Properties predicted by machine learning (not calculations):

formula	symmetry	method	remark	highest optical phonon frequency at Γ [cm^-1]
cesium vanadium chromium fluoride Cs4VCrF8	Pmmm, no. 47	ML-r2SCAN+U	without LO-TO splitting	526
iron hafnium germanide Fe2HfGe	Fm-3m, no. 225	ML-r²SCAN	without LO-TO splitting	265
Ba2HfO4	I4/mmm	ML-r²SCAN	without LO-TO splitting	564
calcium thorium oxide Ca6ThO8	Fm-3m, no. 225	ML-r²SCAN	without LO-TO splitting	572
K2CdGeTe4	I-42m, no. 121	ML-HSE	without LO-TO splitting	228
gadolinium indium oxide Gd3InO6	R-3, no. 148	ML-r²SCAN	without LO-TO splitting	590
IrMoH3PO3·H2O	P21	ML-r2SCAN+rVV10	without LO-TO splitting	3273
KLa2MgSiWO9	P-1, no. 2	ML-r²SCAN	without LO-TO splitting	917
K2Te3	Cmc21	ML-r2SCAN+rVV10	without LO-TO splitting	169
BaAg(OH)4·H2O	P2/c	ML-r²SCAN	without LO-TO splitting	3775
CsYb(GaH4)4	C2/c, no. 15	ML-r²SCAN	without LO-TO splitting	2063
Li2PuPaV2O10	P2_12_12, no. 18	ML-r2SCAN+U	without LO-TO splitting	890